At the ML-r2SCAN+U level, Sr₂VP₄AtO₁₆ [C2/m, No. 12] shows a widest gap in the phonon density of states of 168 cm^-1. According to ML-r²SCAN, Ta₃Zr₃C [P3m1, No. 156] has a L* (CIELAB colour) of 77.9. At the ML-r²SCAN level, ZrSi2N3 [Immm] shows an average volume per atom of 11.1 Å^3/atom. According to ML-r²SCAN, BaRhIrTa₂ [I4̄m2, No. 119] has a reflectance (λ = 633 nm) of 44.5 %. At the ML-r2SCAN+rVV10 and r2SCAN level, N₆H₆Li₂O₆ [C2/m, No. 12] shows a valence-band Fröhlich constant of 5.6. According to ML-r2SCAN+rVV10 with HSE06 band edges, the trigonal HfSe₂(0001)/cubic GeTe(111) heterojunction has a conduction-band offset (HfSe₂ minus GeTe) of -0.27 eV. At the ML-r²SCAN level, Co₃Ni₂Pd [C2/m, No. 12] shows a ρλ figure of merit along the worst transport axis of 10.6 ×10⁻¹⁶ Ω m². At the ML-r2SCAN+U level, BaSrFe₂Ni₄O₈ [P3̄m1, No. 164] shows a cv at 298 K of 0.468 kJ/(kg K). At the ML-r2SCAN+U level, Sr₃CoFeO₆ [Cmcm, No. 63] shows a largest local moment of 3.82 μ_B. According to ML-r²SCAN, ZnGaAl [P4₂/mmc, No. 131] has a reflectance (λ = 550 nm) of 84.5 %. According to ML-r2SCAN+rVV10 shifted to the HSE06 gap, CaGa2Br8 [C2/m] has a Δn (long-wavelength limit) of 0.052. At the ML-r²SCAN level, Y3NiCr2 [Cmmm] shows a ρ × λ (best axis) of 18.2 ×10⁻¹⁶ Ω m². At the ML-r2SCAN+rVV10 level, Ba₃Sc₂ZrAs₆ [C2/m, No. 12] shows a small-sphere absorption in water over the 400–700 nm range of 17.4 μm²/μm³. According to ML-r2SCAN shifted to the HSE06 gap, Y₆MnSn₂S₁₄ [P3, No. 143] has an Abbe value of 11.9. According to ML-r²SCAN, Rh₁₂HfGa₆ [P42₁2, No. 90] has a density of states at the Fermi energy of 0.61 per eV per atom. According to ML-r²SCAN, ScIrPd [Pnma, No. 62] has a Young's modulus E of 168 GPa. According to ML-r²SCAN, ScYNiIr [F4̄3m, No. 216] has a luminous transmittance of a 10 nm thick film of 43.6 %. According to ML-r²SCAN, CaRu₃P₂ [C2/m, No. 12] has a mean imaginary dielectric constant ε₂ due to interband transitions at wavelengths of 800 to 2500 nm of 35.1. According to ML-r2SCAN+rVV10, Sc(NO₃)₃ [P2₁/c, No. 14] has a density ρ of 2.37 g/cm3. At the ML-r2SCAN+rVV10 level, Pt₄OS₃ [C2/c, No. 15] shows a cohesive energy of 5.03 eV atom⁻¹. At the ML-r2SCAN, against HSE06's band edges level, F in an interstitial position in NiCN₂ [I4̄2d, No. 122] shows a deepest defect level measured from the nearest band edge of 1.01 eV. At the ML-r2SCAN+rVV10 with HSE06 band edges level, a cubic Fe(100)/cubic AlAs(100) Schottky contact, fit 2 (remark: this method failed a lab check) shows a p-type SBH of 0.88 eV. At the ML-r²SCAN level, NaLiY₆In₄ [C2, No. 5] shows a small-sphere absorption in water over the 700–1350 nm range of 4.97 μm²/μm³. According to ML-r2SCAN shifted to the HSE06 gap, Ba₃CaMg₄F₁₆ [Cm, No. 8] has an optical absorption coefficient for vertical transitions at a wavelength of 589 nm of 0.0 per μm.